Q: What does ML-r2SCAN give for the (10-10) surface of NaRhS2 (P-3m1)?
A: The specific surface energy is 0.9 J/m^2.

Q: What does ML-r²SCAN+rVV10 give for the (131) surface of monoclinic In5Bi2 (C2/m)?
A: The specific surface energy is 0.4 J/m^2.

Task: estimate the ML-r2SCAN result for the (116) surface of tetragonal NbGe3 (I4/mmm).
Answer: specific surface energy 1.1 J/m^2

Q: What does ML-r²SCAN+rVV10 give for the (101) surface of monoclinic Li5Cd2In2Bi5 (C2/m)?
A: The specific surface energy is 0.4 J/m^2.